Machine-learning estimates, not calculations

alpha-Al2O3 (R-3c), Fe on Al's site next to Se on O's site | surrogate DFT-HSE06 (remark: shallow levels aren't counted) | (+/2+) double donor level below the conduction band 6.86 eV
monoclinic HfO₂, Hf-site Cd neighboring Hf-site B | surrogate DFT-HSE06 (remark: shallow levels aren't counted) | (4−/3−) transition level below the conduction band 0.08 eV
InGaZnO₄ (P2/m, monoclinic), Ga-site Sr neighboring In-site Ca, chemically ordered alloy | surrogate DFT-HSE06 (remark: shallow levels aren't counted) | (2−/−) double acceptor level below the conduction band 1.8 eV
monoclinic ZrO₂ (P2₁/c, monoclinic), native O interstitial neighboring an interstitial Fe atom | ML-DFT-HSE06 (remark: shallow levels aren't counted) | (−/0) acceptor level below the conduction band 2.26 eV
CuAu-I ordered InGaAs₂, interstitial O atom neighboring Ga-site Fe, chemically ordered alloy | estimated DFT-HSE06 (remark: shallow levels aren't counted) | (−/0) acceptor level below the conduction band 0.24 eV
CaF₂ (Fm-3m, cubic), Ca-site Cu neighboring Ca-site Al | estimated DFT-HSE06 (remark: shallow levels aren't counted) | (+/2+) double donor level below the conduction band 8.13 eV
anatase TiO₂ (I4₁/amd, tetragonal), O-site Si neighboring Ti-site Re | surrogate DFT-HSE06 (remark: shallow levels aren't counted) | (0/+) donor level below the conduction band 0.43 eV
HfSiO₄ (I4₁/amd, tetragonal), Hf-site In neighboring Hf-site In | ML-predicted DFT-HSE06 (remark: shallow levels aren't counted) | (0/+) donor level below the conduction band 7.21 eV
ceria (CeO2) (Fm-3m), Ge on Ce's site next to Te on O's site | ML-predicted DFT-HSE06 (remark: shallow levels aren't counted) | (0/2+) transition level below the conduction band 1.97 eV
β-Si3N4 (P63/m), interstitial Be next to interstitial H | ML-predicted DFT-HSE06 (remark: shallow levels aren't counted) | (−/+) transition level below the conduction band 1.3 eV
4H-SiC, vacancy on the C sublattice neighboring C-site Pd | ML-estimated DFT-HSE06 (remark: shallow levels aren't counted) | (0/+) donor level below the conduction band 1.67 eV
Si2N2O (Cmc21), Se on O's site next to a vacancy of O | surrogate DFT-HSE06 (remark: shallow levels aren't counted) | (0/2+) transition level below the conduction band 5.23 eV
GaN, interstitial Cr atom neighboring a vacancy on the Ga sublattice | surrogate DFT-HSE06 (remark: shallow levels aren't counted) | (2−/−) double acceptor level below the conduction band 0.08 eV
rutile SnO2 (P42/mnm), Mg on Sn's site next to Si on Sn's site | ML-predicted DFT-HSE06 (remark: shallow levels aren't counted) | (2−/−) double acceptor level below the conduction band 1.2 eV
cubic diamond (C), substitutional Pt impurity neighboring a substitutional N impurity | ML-predicted DFT-HSE06 (remark: shallow levels aren't counted) | (−/0) acceptor level below the conduction band 2.12 eV
zinc-blende SiGe (F-43m), Ni on Si's site next to a vacancy of Ge, an ordered alloy | ML-predicted DFT-HSE06 (remark: shallow levels aren't counted) | (2−/−) double acceptor level below the conduction band 0.35 eV